Estimates for ideal, clean interfaces

Formula; Theory; Remark; Interfacial work of separation [J m⁻²]
AgLaOS (102) [P4/nmm] on a BaTiO3 (100) [P4mm] substrate; estimated r2SCAN+rVV10; -; 1.6
Ti2AlN (0001) [P6_3/mmc] on a Mo2GaC (0001) [P6_3/mmc] substrate; estimated r2SCAN+rVV10; -; 6.2
P63/mmc Ru(0001) on Pm-3m HoHg(111); estimated r2SCAN+rVV10; -; 3.3
TiO (20-1) [C2/m] on a LiI (100) [Fm-3m] substrate; estimated r2SCAN+rVV10; this method failed a lab check: work of separation; 0.6
Fe2O3 (01-12) [R-3c] on an AlGaN2 (100) [Pmc2_1] [wurtzite (11-20)] substrate; estimated r2SCAN+rVV10; -; 3.4
YScO3 (100) [Pnma] on a Cu2WS4 (001) [I-42m] substrate; estimated r2SCAN+rVV10; -; 0.4
TaAs (103) [I4_1md] on a Bi3Se4 (0001) [R-3m] substrate; estimated r2SCAN+rVV10; -; 0.7
Fe (110)/Ta3N5 (011); estimated r2SCAN+rVV10; this method failed its lab check; 2.5
SrTl (111) [Pm-3m] on a FePt (100) [P4/mmm] substrate; estimated r2SCAN+rVV10; -; 2.5
I4/mcm Ta2Si(101) on Pmn21 Cu3PSe4(010); estimated r2SCAN+rVV10; this method failed a lab check: work of separation; 2.7
CoSi2 (111) [Fm-3m] on a La2O3 (0001) [P-3m1] substrate; estimated r2SCAN+rVV10; this method failed a lab check: work of separation; 2
YGe (111) [Cmcm] on an YIr2 (110) [Fd-3m] substrate; estimated r2SCAN+rVV10; -; 3.2
LaMg (100) [Pm-3m] on a HfRu (100) [Pm-3m] substrate; estimated r2SCAN+rVV10; -; 3.7
Co (0001)/CaSnO3 (001); estimated r2SCAN+rVV10; this method failed a lab check: a work of adhesion's change between two substrates; 2.1
Zr2Se (100) [Pnnm] on a Tm (10-10) [P6_3/mmc] substrate; estimated r2SCAN+rVV10; -; 2.3
Fm-3m Al(111) on Pnma PbBr2(100); estimated r2SCAN+rVV10; this method failed a lab check: work of separation; 0.3
P4/mmm TaRu(111) on P4/mmm NbRu(111); estimated r2SCAN+rVV10; -; 6.2
C2/m TaSb2(001) on P2/c InTaO4(110); estimated r2SCAN+rVV10; this method failed a lab check: work of separation; 2.3
I4/mmm In(110) on Cmcm ScGe2(010); estimated r2SCAN+rVV10; -; 1.5
Ru (0001)/Nb-ended NbB2 (0001); estimated r2SCAN+rVV10; this method has passed no lab check, and failed one on pairs that react; 6.1
YPd3 (100) [Pm-3m] on a RbI (100) [Fm-3m] substrate; estimated r2SCAN+rVV10; this method failed a lab check: work of separation; 0.7
Cr3C2 (100) [Pnma] on a ZrIr3 (110) [Pm-3m] substrate; estimated r2SCAN+rVV10; -; 5.5
CuSbS2 (001) [Pnma] on a NaHF2 (11-20) [R-3m] substrate; estimated r2SCAN+rVV10; -; 0.3
SrNiF6 (11-20) [R-3m] on a BiOF (001) [P4/nmm] substrate; estimated r2SCAN+rVV10; -; 0.5
Mo3B2 (100) [P4/mbm] on a ScB2 (10-11) [P6/mmm] substrate; estimated r2SCAN+rVV10; -; 4
Ti2C (111) [Fd-3m] on a Ge (111) [Fd-3m] substrate; estimated r2SCAN+rVV10; this method failed a lab check: work of separation; 3.5
MoP (0001) [P-6m2] on a MgBr2 (0001) [P-3m1] substrate; estimated r2SCAN+rVV10; this method failed a lab check: work of separation; 0.5
P63/mmc Cd(10-10) on Cmmm Ta5B6(111); estimated r2SCAN+rVV10; -; 2.5
MnPt (101) [P4/mmm] on a BiOCl (001) [P4/nmm] substrate; estimated r2SCAN+rVV10; this method failed a lab check: work of separation; 0.4
TiB2 (10-11) [P6/mmm] on a CoF2 (100) [P4_2/mnm] substrate; estimated r2SCAN+rVV10; this method failed a lab check: work of separation; 1.5
P-6m2 WC(11-20) on Pm-3m ScAl3(100); estimated r2SCAN+rVV10; -; 3.6
C2/m SrBi2O4(100) on I-42d CdSnAs2(110); estimated r2SCAN+rVV10; -; 0.5